amorphous 48.4HfO2·41.8ZrO2·9.9Nb2O5 was studied in ML-r2SCAN with HSE06's shift (remark: a learned potential made the glass; this method failed a lab check), where its estimated E_g (Tauc) equals 4.45 eV.
LaSrZnO3 (P1) was studied in ML-DFT (r2SCAN), where its low-frequency dielectric constant equals 20.1.
Within ML-DFT (r2SCAN), orthorhombic Gd3SiON3H2 (#36) (temperature: 300) is found to have an isotopically pure average lattice thermal conductivity at 300 K (r2SCAN, BTE) of 7.4 W/(m·K).
Within ML-r2SCAN with HSE06 band edges, a N interstitial in rhombohedral TiGe2N4 (#148) (remark: further charges may be stable) is found to have an acceptor level (0/-) above E_v of 2.25 eV.
Within ML-DFT (r2SCAN), Co74La20Ti6 metallic glass (remark: a learned potential made the glass) is found to have a density of 7.63 g/cm³.
Within ML-DFT (r2SCAN), monoclinic Ca5AlGa6 (#6) is found to have a shear modulus of elasticity of 31.2 GPa.
hexagonal zirconium dichloride (#194) was studied in ML-r2SCAN+D4, where its shear modulus of elasticity equals 22.7 GPa.
Within an ML model of the study of adsorption in HSE06 (starting from r2SCAN+rVV10's structures), the orthorhombic PbTeSe3(100) surface (#62) is found to have a HSE06-calculated sulfur adsorption energy ΔE_S of 0.79 eV.